Learned estimates of DFT results for possibly hypothetical materials:

an ML model of a dielectric-dependent hybrid+SOC run on PbSnO3–SrZrO3 heterointerface, coherently strained to (001)-oriented Ba0.5Sr0.5ZrO3 (remark: this method failed a lab check) finished: conduction-band offset (SrZrO3 minus PbSnO3) = 2.00 eV
an ML model of a dielectric-dependent hybrid+SOC run on BaHf0.5Ge0.5O3–PbHf0.25Ti0.75O3 heterointerface, coherently strained to (001)-oriented PbSnO3 (remark: this method failed a lab check) finished: conduction-band offset (PbHf0.25Ti0.75O3 minus BaHf0.5Ge0.5O3) = -2.62 eV